Machine-learned estimates follow: all values approximate what the named method would give, and none is a calculation or measurement. Some random noise has been added.

Based on ML-estimated r2SCAN, the film-substrate work of separation (including relaxation, with the impurity remaining on the surface where it is more stable) for the Ru(0001)/rutile-type TiO2(110) boundary decorated with F at a dose of 1.3e15 cm^-2 (remark: not checked against measurements) is estimated at 0.2 J/m².
ML-estimated r2SCAN work of separation (relaxed, with the impurity staying on whichever surface gives the lower energy) for Sr(001) bonded to Zr-ended aluminium diboride-type ZrB2(0001) with H at 3.8 atoms per nm² in between (remark: not checked against measurements): about 1.21 J/m2.
The ML-estimated r2SCAN functional places the work of separation for the In(101)/Ti-ended Mn5Si3-type Ti5Si3(0001) interface after the addition of 9.1e14 Zr atoms per square centimetre (remark: not checked against measurements) at 2.4 J/m2.
As for Pd(111)/cubic perovskite-type KTaO3(110) with Ti impurities at 5.9e14 cm⁻² between film and substrate (remark: not checked against measurements), the relaxed separation energy per unit area with ML-estimated r2SCAN comes out at 1.34 J/m2.
What does ML-estimated r2SCAN+rVV10 give for the interfacial work of separation of the W(110)-on-B-ended CuAl2-type Mo2B(001) interface carrying N impurities at 6.5e14 cm⁻² (remark: this method has passed no lab check, and failed one on pairs that react)? 3.5 J/m².
Within ML-estimated r2SCAN, the relaxed work of separation for a film of Ag(111) on Mo-ended A15-type Mo3Si(001) with H at an areal density of 6.3 nm^-2 at the interface (remark: not checked against measurements) comes to 1.5 J/m2.
In the ML-estimated r2SCAN description of a film of Re(0001) on Ta-ended Ta2B(001) (CuAl2 structure) with an amount of B equivalent to 0.13 ML at the interface (remark: not checked against measurements), the relaxed interfacial work of separation is 5.3 J/m2.
Using ML-estimated r2SCAN, we find that the relaxed interfacial work of separation for CrB-type TaB(111) coated with Zn(0001), with H at an areal density of 12.3 nm^-2 at the boundary (remark: not checked against measurements) is 0.67 J/m².
[ML-estimated r2SCAN+rVV10] The relaxed work of separation for Co(0001)/La2SiO5(100) (X1 oxyorthosilicate structure) with a sheet density of 9.5e14 O atoms per cm² between film and substrate (remark: this method failed a lab check: a work of adhesion's change between two substrates) is 0.6 J/m².
The value we adopt for the ML-estimated r2SCAN work of separation of TiAl(101) on baddeleyite-type HfO2(111) with an amount of Mn equivalent to 0.57 ML trapped beneath the film (remark: not checked against measurements) is 1.6 J/m².
The table lists the ML-estimated r2SCAN+rVV10 work of separation (relaxed separated slabs minus the joined interface, per unit area, with the impurity on its preferred side) for the Nb(110)/Si-ended X1 oxyorthosilicate-type La2SiO5(010) stack with 0.75 ML of S between the layers (remark: this method failed a lab check: a work of adhesion's change between two substrates) as about 0.7 J/m2.
Turning to an interface holding C impurities at 7.5e14 cm⁻² between Cr(110) and Fe2P-type Pd2Si(11-21) (remark: not checked against measurements), the ML-estimated r2SCAN separation energy per unit area (after relaxation, impurity kept on the side that minimizes the energy) amounts to about 2.1 J/m².
For the V(110)-on-NiSi2(110) (fluorite structure) interface carrying C at 9.8 atoms per nm² (remark: not checked against measurements), the relaxed work of separation (impurity left on the energetically preferred surface) expected from ML-estimated r2SCAN is 2.51 J/m2.
With exchange and correlation described by ML-estimated r2SCAN, the interfacial work of separation for an interface holding N at an areal density of 12.8 nm^-2 between CoAl(110) and C54-type TiSi2(001) (remark: not checked against measurements) is 1.3 J/m2.
ML-estimated r2SCAN+rVV10 puts the relaxed work of separation (impurity left on the energetically preferred surface) for Au(111) bonded to RuO2(110) (rutile structure) with O at an areal density of 10.2 nm^-2 in between (remark: this method has passed no lab check, and failed one on pairs that react) at 0.89 J/m2.
The value we adopt for the ML-estimated r2SCAN+rVV10 relaxed work of separation of ZrO2(101) (tetragonal zirconia structure) covered first with H at an areal density of 7.3 nm^-2 and then with W(110) (remark: this method failed a lab check: a work of adhesion's change between two substrates) is 1.1 J/m².
In the case of Li(110) on rock salt-type HfC(110) with 9.3e14 Zr atoms per square centimetre where the two meet (remark: this method has passed no lab check, and failed one on pairs that react), the relaxed interfacial work of separation from ML-estimated r2SCAN+rVV10 is 1.88 J/m².
